Approximate values: calculated results with some random noise added.

Evaluating the E<sub>seg</sub> (bulk → site) for the sulfur impurity occupying germanium site 24, surrounded by 7 Ti, in an amorphous Ti<sub>0.50</sub>(Si,Ge)0.50 film contacting Si<sub>0.5</sub>Ge<sub>0.5</sub> (wide sample 6) with approximate HSE06+SOC gives -3.3 eV.
For the E<sub>seg</sub> (bulk → site) for P for Si in plane 2 (site 1, with 4 Si as neighbours) at a contact of amorphous Co0.50Si0.50 on Si, sample 2, the approximate HSE06+SOC value is about -0.96 eV.
As for a-Ti<sub>0.50</sub>Si<sub>0.50</sub>/Si contact sample #17 with Si-site B in the film (site #8, neighbors 7 × Ti, 3 × Si), the E<sub>seg</sub> (bulk → site) with approximate r2SCAN (VASP, relaxed) comes out at about -1.06 eV.
For the aluminum dopant at void site 1, surrounded by 2 Ti and 6 Si atoms, in an amorphous Ti<sub>0.50</sub>Si<sub>0.50</sub> contact layer on silicon (wide sample 3), the approximate HSE06 (VASP, unrelaxed) E<sub>seg</sub> (bulk → site) is 0.3 eV.
For the B-for-Si substitution at plane 3, site 1 (4-fold coordinated by Si) in a-Ti<sub>0.50</sub>Si<sub>0.50</sub>-on-Si contact sample 17, the approximate r2SCAN (Ansatz, unrelaxed) E<sub>seg</sub> (bulk → site) is about -0.68 eV.
We report the approximate HSE06+SOC E<sub>seg</sub> (bulk → site) for As for Si in plane 4 (site 2, with 4 Si as neighbours) at a contact of amorphous Co0.50Si0.50 on Si, sample 2 as -0.6 eV.
With approximate r2SCAN (VASP, relaxed), the E<sub>seg</sub> (bulk → site) for substitutional Sb on Si site 2 (3 Ge and 1 Si neighbors) in layer 5 of the a-Ni<sub>0.50</sub>(Si,Ge)0.50/Si<sub>0.5</sub>Ge<sub>0.5</sub> interface (sample 4) is -0.52 eV.
System: Si-site As at the junction of amorphous Ti<sub>0.50</sub>Si<sub>0.50</sub> with Si (sample no. 15, layer 2, site no. 4, local environment: 1 Ti, 4 Si); functional: approximate HSE06+SOC; E<sub>seg</sub> (bulk → site): about -0.61 eV.
With the approximate HSE06+SOC functional, the E<sub>seg</sub> (bulk → site) for Sn for Si in plane 1 (site 4, with 4 Ti and 3 Si as neighbours) at a contact of amorphous Ti0.50Si0.50 on Si, sample 1 works out to about -0.31 eV.
